{"compound": "amorphous SiTeSeS (atomic ratio Si:Te:Se:S = 34:3:58:5)", "method": "ML-r2SCAN with HSE06's shift", "remark": "a learned potential made the glass; this method failed a lab check", "predicted Tauc optical gap [eV]": 2.49}
{"compound": "amorphous La74Al26 oxynitride with 11% N", "method": "ML-r2SCAN with HSE06's shift", "remark": "a learned potential made the glass; this method failed a lab check", "predicted Tauc optical gap [eV]": 3.76}
{"compound": "amorphous Si–Pb–O (20.3 at.% Si, 19.5 at.% Pb and 60.2 at.% O)", "method": "ML-r2SCAN with HSE06's shift", "remark": "a learned potential made the glass; this method failed a lab check", "predicted Tauc optical gap [eV]": 3.94}
{"compound": "amorphous Si–Mg–Zr–O (23.7 at.% Si, 7.5 at.% Mg, 4.7 at.% Zr and 64.2 at.% O)", "method": "ML-r2SCAN with HSE06's shift", "remark": "a learned potential made the glass; this method failed a lab check", "predicted Tauc optical gap [eV]": 5.87}